Properties predicted by machine learning for real and hypothetical materials (not first-principles results).

ML-r²SCAN+rVV10 run on K2Ba3Sc2AgBi5 in Cmcm finished: effective mass of a hole (m*_h) = 0.83 m_0
ML-HSE06 run on Rb2Ta3Br9 in C2/m finished: electronic contribution to the dielectric constant = 4.18
ML-r²SCAN+rVV10 run on BaS2Cd3 in P6/mmm, neutral barium vacancy, Ba-rich finished: ΔE_f = 3.81 eV
ML-r2SCAN run on sodium palladium antimonide Na2Pd2Sb in C2/c, (11-3) slab finished: γ_surf = 0.65 J/m2
ML-r2SCAN run on Pt3Hf/a-SiO2 interface (remark: a learned potential made the glass) finished: unrelaxed work of adhesion = 0.71 J/m2
ML-PBEsol+U run on lanthanum zinc manganese oxide La2ZnMnO6 in R-3 finished: electronic contribution to the dielectric constant = 6.75
ML-r²SCAN with HSE06 band edges run on Be4B contact on GaAs (001) (remark: this method failed a lab check) finished: n-type Schottky barrier height = 0.48 eV
ML-r2SCAN run on MoErO4Br in P-1 (remark: without LO-TO splitting) finished: top zone-centre optical mode = 972 cm-1
ML-r2SCAN run on TiCu2Al on CdS(0001) finished: specific interface energy γ_i = 0.00 J/m2
an ML model of a learned potential run on amorphous Sb10As11Se79 finished: ρ = 4.46 g/cm3
an ML model of a learned potential run on amorphous Sb10Ge90 finished: ρ = 5.01 g/cm3
ML-r2SCAN run on crystalline Mo3Ru/a-Al2O3 interface (remark: a learned potential made the glass) finished: unrelaxed work of adhesion = 2.31 J/m2
ML-r2SCAN run on Y-Ir-Mg compound Y4Ir2Mg in R-3m finished: bulk modulus = 78 GPa
ML-HSE06+SOC run on junction between MgS0.1875Se0.8125 and In0.875Ga0.125P, (001) orientation, at the in-plane lattice constant of GaSb (remark: this method failed a lab check) finished: VBM of MgS0.1875Se0.8125 relative to In0.875Ga0.125P = -1.41 eV
ML-RPBE run on YCu2Al2 in I4/mmm, (112) surface finished: DFT (RPBE) adsorption energy for H* = -0.41 eV
ML-r²SCAN+rVV10 run on F-43m CuBr(110) on Pnma BaCu2Se2(001) (remark: this method failed a lab check) finished: W_sep = 0.74 J/m2
ML-PBEsol run on (10-10) Al5Si3N surface in P63/mcm finished: work function = 4.39 eV
ML-HSE06 run on lanthanum indium oxide La4In4O11 in P1 finished: predicted bandgap = 2.21 eV
ML-r²SCAN+rVV10 run on Fm-3m ZrO2(110) on R-3m KErTe2(10-14) (remark: this method failed a lab check) finished: W_sep = 0.93 J/m2
ML-r2SCAN run on Ru3Zr2SbAs in R3m, at 300 K finished: monoisotopic lattice thermal conductivity = 11.1 W/m-K
ML-HSE06 run on thallium copper tantalum sulfide Tl3Cu3Ta2S8 in C2 finished: electronic contribution to the dielectric constant = 5.80
ML-r²SCAN+U and HSE06 run on magnesium ruthenium oxide Mg7Ru2O9 in P-31m finished: static dielectric constant = 10.9
ML-r2SCAN run on amorphous Al0.5W0.31La0.19O1.605N0.24 (remark: a learned potential made the glass) finished: static dielectric constant = 12.8
ML-r²SCAN+rVV10 run on strontium mercury bromide Sr3HgBr8 in R-3m finished: effective mass of a hole (m*_h) = 2.01 m_0
ML-r²SCAN+rVV10 run on scandium zinc ruthenium sulfide ScZn6RuS4 in P-62m finished: bulk modulus = 91 GPa
ML-r2SCAN run on rubidium magnesium bromide RbMgBr3 in Pnma finished: bulk modulus = 23.2 GPa
an ML model of a learned potential run on amorphous Ge31Ga14Te55 finished: ρ = 5.29 g/cm3
an ML model of the study of adsorption in HSE06+D4 (starting from r²SCAN's structures) run on lutetium vanadium germanide Lu2V3Ge4 in Pnma, (001) slab finished: E_ads(H) from HSE06+D4 = -1.18 eV
ML-r²SCAN+rVV10 with HSE06 band edges run on P63/mmc GaSe(0001) on P42/mnm MgF2(101) finished: VBM of GaSe relative to MgF2 = 5.00 eV
ML-r²SCAN+rVV10 run on BaHfAgSb2 in P4/nmm finished: bulk modulus = 62 GPa
ML-r²SCAN+rVV10 with HSE06 band edges run on single-layer SnO contacted by Pd (100) (remark: this method failed a lab check) finished: n-type Schottky barrier height = 2.08 eV
ML-PBEsol run on (121) YBaTlSi3O9 surface in P-1 finished: valence band maximum below the vacuum level = 5.93 eV